Machine-learning estimates, not calculations

Crystal, Theory, Remark, Ideal work of separation [J m-2]
P21/m PbTi3O7 (001) with an Im-3m vanadium (111) overlayer, ML-r2SCAN+rVV10, this method failed a lab check: work of separation, 3.23
Pnma thallium(III) fluoride (101) with a Fm-3m potassium oxide (111) overlayer, ML-r2SCAN+rVV10, -, 1.81
I4/mcm ditantalum silicide (101) with an I4/mcm copper dialuminide (101) overlayer, ML-r2SCAN+rVV10, -, 3.94
R-3c Zr3O (11-23) with a P-6m2 tantalum nitride (10-10) overlayer, ML-r2SCAN+rVV10, -, 3.86
Pm-3m CuAu3(111) on P-62m Pd2Si(11-21), ML-r2SCAN+rVV10, -, 2.49
Cmcm Pd3S(111) on P63/mmc Ti2AlC(0001), ML-r2SCAN+rVV10, -, 4.43
R-3m MgB9N (0001) with a R-3m Ba3P2O8 (0001) overlayer, ML-r2SCAN+rVV10, -, 0.78
Pm-3m potassium nickel trifluoride (100) with a Fd-3m zinc aluminate (100) overlayer, ML-r2SCAN+rVV10, -, 1.61
Cmcm LaRh(010) on Fm-3m ScN(100), ML-r2SCAN+rVV10, this method failed a lab check: work of separation, 0.95
Pnma strontium zirconate (001) with a Fm-3m lanthanum dihydride (110) overlayer, ML-r2SCAN+rVV10, this method failed a lab check: work of separation, 1.29
Pn-3m cuprous oxide (110) with a Pnma Sr3SiO (100) overlayer, ML-r2SCAN+rVV10, -, 2.22
Pm-3m ZrIr3(111) on P63/mmc Mg(0001), ML-r2SCAN+rVV10, -, 3.01
Fddd RuGa2 (001) with a P63/mmc cobalt (0001) overlayer, ML-r2SCAN+rVV10, this method failed a lab check: work of separation, 3.66
Cmcm Nb2B3(010) on I4/mcm Mo5Si3(101), ML-r2SCAN+rVV10, -, 4.32
R-3m RbLuS2 (10-14) with a Fm-3m iridium (111) overlayer, ML-r2SCAN+rVV10, this method failed a lab check: work of separation, 1.34
R-3 nickel titanate (10-11) with a P63/mmc hafnium (10-10) overlayer, ML-r2SCAN+rVV10, this method failed a lab check: work of separation, 2.65
Cc bismuth scandate (010) with a Cmcm Zr3AlN (001) overlayer, ML-r2SCAN+rVV10, this method failed a lab check: work of separation, 3.45
I4/mmm In(001) on Pnma IrSi(101), ML-r2SCAN+rVV10, -, 1.91
P31c silicon nitride (10-10) with a Pnma platinum monogermanide (001) overlayer, ML-r2SCAN+rVV10, this method failed a lab check: work of separation, 2.14
Fm-3m magnesium silicide (110) with a Pm-3m TiTc (100) overlayer, ML-r2SCAN+rVV10, this method failed a lab check: work of separation, 3.39
Im-3m niobium (111) with a P6/mmm YGa2 (10-11) overlayer, ML-r2SCAN+rVV10, -, 3.06
Fm-3m Pt(111) on P-3m1 Ni2In3(0001), ML-r2SCAN+rVV10, -, 3.22
scandium (0001) bonded to N-terminated molybdenum mononitride (11−20), ML-r2SCAN+rVV10, "this method has passed no lab check, and failed one on pairs that react", 5.61
Pm-3m ThRh3 (111) with a P63/mmc lanthanum (0001) overlayer, ML-r2SCAN+rVV10, -, 3.21